Estimates for ideal, clean interfaces

Within estimated r2SCAN+rVV10, a Mo(110) (Im-3m)/ZrN(100) (Fm-3m) junction is found to have a work of separation of 3.2 J/m². Within estimated r2SCAN+rVV10, P-3m1 Ta2C(0001) on P63mc PbI2(0001) [4H polytype] (remark: this method failed a lab check: work of separation) is found to have a work of separation of 0.8 J/m². a Ti2O(10-10) (P-3m1)/YPO4(110) (I4_1/amd) junction was studied in estimated r2SCAN+rVV10 (remark: this method failed a lab check: work of separation), where its work of separation equals 1.9 J/m². Within estimated r2SCAN+rVV10, a MgB2(10-11) (P6/mmm)/HgPo(100) (Fm-3m) junction is found to have a work of separation of 1.7 J/m². Within estimated r2SCAN+rVV10, an InTe(100) (Fm-3m)/NdHg(100) (Pm-3m) junction is found to have a work of separation of 2 J/m². a Ta5N6(0001) (P6_3/mcm)/InF3(0001) (R-3c) junction was studied in estimated r2SCAN+rVV10 (remark: this method failed a lab check: work of separation), where its work of separation equals 3.4 J/m². a Mo3Ge(100) (Pm-3n)/ThN(100) (Fm-3m) junction was studied in estimated r2SCAN+rVV10, where its work of separation equals 3.1 J/m². a NbGa3(001) (I4/mmm)/KNbO3(010) (Amm2) junction was studied in estimated r2SCAN+rVV10 (remark: this method failed a lab check: work of separation), where its work of separation equals 1.3 J/m².